Estimates, from a fitted model

# ML-estimated Young's modulus [gigapascals]; ML-estimated volume per atom [Å³ per atom]; ML-estimated Debye temperature [K]; ML-estimated bulk modulus [GPa]
Tc0.86Co0.14 360 13.90 450 288
EuGa2Si2 100 21.3 320 62
SrCu3Ir4O12 178 10.64 390 229
Sm4FeGa10.2Ge1.8 118 19.07 300 82
ISi2 (space group I4/mmm) 40.4 27.6 230 26.2
LiCoCr4O8 184 10.12 580 181
Eu0.0334Er0.6337Yb0.667Ho0.667Si2O7 186 12.71 480 150
Ti0.9Zr0.1N0.88 437 10.12 800 277
Tb2Ho2Lu2Si6O21 175 12.79 480 159
Ta4FeC3 351 12.11 420 279
Zr2Sc2H2C3N4 167 11.34 510 113
Ti3Ge2C3N2 276 11.45 600 171
Ni0.03Co0.97 209 11.10 460 188
Ir0.51Cu0.49 258 13.08 340 234
LaNi2As0.25Sb0.75N 157 15.60 320 122
Ti3Li 97 17.24 410 78